Machine-learning estimates for materials that may not exist:

| Compound | Method | Remark | W_sep (unrelaxed) [J m⁻²] |
|---|---|---|---|
| interface between Zr3Pt and a-SiO2 | ML-DFT-r2SCAN | a learned potential made the glass | 2.8 |
| interface between crystalline NbC and a-SiO2 | ML-DFT-r2SCAN | a learned potential made the glass | 0.9 |